Estimates from a network trained on simulations for possibly hypothetical materials (not first-principles results):

ML-r2SCAN gives the (100) surface of Si2O7B2 (space group Pnn2, #34) (from the bulk band edges) an E_vac − E_VBM of 8.88 eV.
ML-HSE06, on the structure from r2SCAN predicts that PtMg2Ca6Li2N6 (space group Cc, #9) has a high-frequency dielectric constant of 6.45.
ML-r2SCAN gives the (110) surface of Ge3MoN4 (space group Pmn21, #31) (from the bulk band edges) an E_vac − E_VBM of 4.95 eV.
ML-r2SCAN with HSE06's shift gives a-(SrO)0.701(La2O3)0.175(Ta2O5)0.123 (remark: a learned potential made the glass; this method failed a lab check) an estimated band gap energy by the Tauc method of 4.82 eV.
ML-r2SCAN+D3 predicts that a-Ge6Sb16Se78 (remark: a learned potential made the glass) has a form. energy of -0.05 eV per atom.
ML-r2SCAN gives the (111) surface of Sn2Mg2Cs5I4Br9 (space group P-4, #81) an E_vac − E_VBM of 5.20 eV.
ML-r2SCAN gives MoN on GaSb(110) an energy per unit interface area of -2.15 J/m^2.
ML-r2SCAN+rVV10 on a learned potential's paths gives Rh diffusing interstitially in RhPd2O6 (space group P42/mnm, #136) (path: the easiest) a barrier height for migration of 0.88 eV.
ML-PBEsol+U gives W2Ca3O7 (space group Fmmm, #69) a high-frequency dielectric constant of 5.77.
ML-r2SCAN gives SrSi on SiGe(001) an energy per unit interface area of 0.31 J/m^2.
ML-r2SCAN+U predicts that Co2MgGe2O8 (space group Imm2, #44) has a mh* of 6.3 m_0.
ML-r2SCAN predicts that the (001) surface of Mg5Ir2Ti (space group C2/m, #12) has a surface formation energy of 0.83 J/m^2.
ML-r2SCAN predicts that CrGa2La3O9 (space group P212121, #19) (remark: without LO-TO splitting) has a maximum zone-center phonon frequency (no LO-TO splitting) of 729 1/cm.
ML-r2SCAN+rVV10 with HSE06 band edges predicts that P63/mmc Mg(0001) on P63/mmc YSF(0001) (remark: this method failed a lab check) has a ΦBn of 0.22 eV.
ML-HSE06 + SOC predicts that the Ga0.5In0.5P/Ga0.8125Al0.1875As interface on GaAs(110) (remark: this method failed a lab check) has a conduction band offset of Al0.1875Ga0.8125As with respect to In0.5Ga0.5P of -0.04 eV.
ML-r2SCAN on a learned potential's paths gives O migration by the vacancy mechanism in LaSbO4 (space group C2/m) (charge: -2, path: the easiest) a barrier height for migration of 0.64 eV.
ML-r2SCAN+rVV10 with HSE06 band edges predicts that trigonal Ta2C(0001)/orthorhombic FeSi2(110) (remark: this method failed a lab check) has a ΦBn of 1.09 eV.
ML-r2SCAN predicts that Al4ZnPt3Ca2 (space group P-4m2, #115) has a bulk modulus K of 102 GPa.
ML-r2SCAN with HSE06 band edges predicts that Te on O's site in La2O3 (space group Ia-3) (in the growth that favours it most) (remark: further charges may be stable) has a midgap formation energy of 2.53 eV.
ML-r2SCAN with HSE06 band edges gives a native S interstitial in PaCuTlS3 (space group Cmcm, #63) (in the growth that favours it most) (remark: further charges may be stable) a midgap formation energy of 1.36 eV.
ML-r2SCAN predicts that Y2Ti2SiO9 (space group P21/c) has a formation energy per atom of -3.54 eV per atom.
ML-r2SCAN, from the Fermi surface gives Ir3RhMg2 (space group P63/mmc, #194) a ⟨ωp⟩ of 4.35 eV.
ML-r2SCAN+rVV10 predicts that cubic HfN(100) on orthorhombic Mg2SiO4(010) (remark: this method failed a lab check) has a W_sep of 1.56 J/m^2.
ML-HSE06 gives a Zr-on-Cu substitution in NbCu2KSe4 (space group Ama2, #40) (remark: further charges may be stable) a (1+/0) level relative to the valence band maximum of 1.46 eV.
ML-r2SCAN predicts that the (001) surface of Mg2LuYLaGe3 (space group P2/m, #10) has a surface formation energy of 1.01 J/m^2.
ML-HSE06 + SOC gives the GaP/Ga0.9375Al0.0625P interface on In0.1875Al0.8125P(001) (remark: this method failed a lab check) a conduction band offset of Al0.0625Ga0.9375P with respect to GaP of -0.02 eV.
ML-r2SCAN+rVV10 predicts that bilayer CoPS3 (remark: this method failed a lab check) has a work of separation W_sep of 0.294 J/m^2.
ML-r2SCAN gives Ba8Fe7PtCu16Se32 (space group P21/m, #11) a formation energy per atom of -0.84 eV per atom.
ML-r2SCAN predicts that Pt3Mg2O8 (space group C2/m, #12) has a direction-averaged phonon thermal conductivity of the isotopically pure crystal at room temperature from the Boltzmann transport equation with r2SCAN of 26.1 W/m-K.
ML-r2SCAN with HSE06 band edges predicts that a Bi-on-Y substitution in Zn3YN3 (space group P63/mmc, #194) (remark: further charges may be stable) has a (0/1-) level relative to the valence band maximum of 1.89 eV.
ML-HSE06 predicts that an Al-on-C substitution in Mg4Y2C3Se (space group P63/mmc, #194) (remark: further charges may be stable) has a (1+/0) level relative to the valence band maximum of 0.58 eV.
ML-r2SCAN predicts that the (21-34) surface of C20H24 (space group R-3) has an E_vac − E_VBM of 5.38 eV.